Estimates from a network trained on simulations for known or invented materials (not first-principles results)

We ran ML-r2SCAN+rVV10 on Zr2N2Te(0001) (P63/mmc) covered by hexagonal InN(10-10) (remark: this method failed a lab check) and found that its work of separation is 1.52 J/m².
When cubic BeS(111)B covered by orthorhombic FeP2(101) is calculated with ML-r2SCAN+rVV10 (remark: this method failed a lab check), the work of separation is 1.32 J/m².
When cubic Ge(111) covered by rhombohedral KDyS2(0001) is calculated with ML-r2SCAN+rVV10 (remark: this method failed a lab check), the work of separation is 0.39 J/m².
When Pnma ZrGe(010) on Pnna GeAsSe(001) is calculated with ML-r2SCAN+rVV10 (remark: this method failed a lab check), the work of separation is 0.96 J/m².
When cubic Ge(110) covered by hexagonal MgB2(0001) is calculated with ML-r2SCAN+rVV10 (remark: this method failed a lab check), the work of separation is 2.75 J/m².
When fcc Cu(100) covered by trigonal MgBr2(0001), coincidence cell 3 is calculated with ML-r2SCAN+rVV10 (remark: this method failed a lab check), the work of separation is 0.42 J/m².
When orthorhombic LaAsTe(100) covered by cubic SrN2O6(100) is calculated with ML-r2SCAN+rVV10 (remark: this method failed a lab check), the work of separation is 0.69 J/m².
When P-3m1 PtSe2(0001) on Fm-3m MgO(100), fit 2 is calculated with ML-r2SCAN+rVV10 (remark: this method failed a lab check), the work of separation is 0.40 J/m².
When P-3m1 SiTe2(0001) on Pm-3m BaZrO3(100) is calculated with ML-r2SCAN+rVV10 (remark: this method failed a lab check), the work of separation is 0.43 J/m².
When hexagonal Ti5Si3(10-10) covered by B2 HoMg(100), coincidence cell 2 is calculated with ML-r2SCAN+rVV10 (remark: this method failed a lab check), the work of separation is 2.94 J/m².
We ran ML-r2SCAN+rVV10 on hexagonal BeO(10-10) covered by trigonal CaCd2Sb2(0001), coincidence cell 2 (remark: this method failed a lab check) and found that its work of separation is 0.50 J/m².
We ran ML-r2SCAN+rVV10 on hexagonal BaAgSb(10-10) covered by cubic ScPt3(100) (remark: this method failed a lab check) and found that its work of separation is 1.82 J/m².
When Fm-3m K2Te(111) on P63/mmc WS2(0001) is calculated with ML-r2SCAN+rVV10 (remark: this method failed a lab check), the work of separation is 0.24 J/m².
When Fm-3m NaBr(100) on P-3m1 SrMg2As2(0001), fit 2 is calculated with ML-r2SCAN+rVV10 (remark: this method failed a lab check), the work of separation is 0.43 J/m².
When cubic VN(100) covered by fcc Cu(110) is calculated with ML-r2SCAN+rVV10 (remark: this method failed a lab check), the work of separation is 1.92 J/m².
We ran ML-r2SCAN+rVV10 on trigonal La2O3(0001) covered by tetragonal BaCu2O2(112) (remark: this method failed a lab check) and found that its work of separation is 1.17 J/m².
When cubic Ge(100) covered by antifluorite Be2C(111), coincidence cell 2 is calculated with ML-r2SCAN+rVV10 (remark: this method failed a lab check), the work of separation is 0.81 J/m².
We ran ML-r2SCAN+rVV10 on cubic TiN(100) covered by tetragonal Sr3Ti2O7(001) (remark: this method failed a lab check) and found that its work of separation is 1.04 J/m².
We ran ML-r2SCAN+rVV10 on tetragonal TiAl(110) covered by monoclinic PbTi3O7(100), coincidence cell 3 (remark: this method failed a lab check) and found that its work of separation is 1.61 J/m².
When hexagonal BaAgSb(0001) covered by fluorite CaF2(111) is calculated with ML-r2SCAN+rVV10 (remark: this method failed a lab check), the work of separation is 0.26 J/m².
When β-BaCu4S3(011) covered by monoclinic SrSiO3(10-1) is calculated with ML-r2SCAN+rVV10 (remark: this method failed a lab check), the work of separation is 0.78 J/m².
We ran ML-r2SCAN+rVV10 on cubic C(100) covered by C15 YPt2(110), coincidence cell 4 (remark: this method failed a lab check) and found that its work of separation is 3.84 J/m².
We ran ML-r2SCAN+rVV10 on cubic TiC(100) covered by bcc Na(100) (remark: this method failed a lab check) and found that its work of separation is 0.91 J/m².
When defect chalcopyrite ZnIn2Se4(100) covered by orthorhombic CaAg(001) is calculated with ML-r2SCAN+rVV10 (remark: this method failed a lab check), the work of separation is 1.58 J/m².
When rhombohedral Ni3Se2(10-11) covered by hexagonal Hf(10-10) is calculated with ML-r2SCAN+rVV10 (remark: this method failed a lab check), the work of separation is 3.32 J/m².
When cubic ZnSe(110) covered by ferroelectric orthorhombic ZrO2(100) is calculated with ML-r2SCAN+rVV10 (remark: this method failed a lab check), the work of separation is 0.64 J/m².
We ran ML-r2SCAN+rVV10 on monoclinic Ga2Se3(010) covered by fcc Cu(110), coincidence cell 2 (remark: this method failed a lab check) and found that its work of separation is 1.40 J/m².
We ran ML-r2SCAN+rVV10 on orthorhombic PtGe2(010) covered by orthorhombic RbO(001) (remark: this method failed a lab check) and found that its work of separation is 0.51 J/m².
We ran ML-r2SCAN+rVV10 on P4132 Ta3Al2C(100) on P42/mnm SnO2(100) (remark: this method failed a lab check) and found that its work of separation is 3.46 J/m².
When antifluorite K2S(111) covered by orthorhombic CsS(101) is calculated with ML-r2SCAN+rVV10 (remark: this method failed a lab check), the work of separation is 0.30 J/m².
We ran ML-r2SCAN+rVV10 on fcc Au(111) covered by cubic YSb(100) (remark: this method failed a lab check) and found that its work of separation is 1.65 J/m².
We ran ML-r2SCAN+rVV10 on orthorhombic Cu3Ge(100) covered by tetragonal NbP(001) (remark: this method failed a lab check) and found that its work of separation is 3.63 J/m².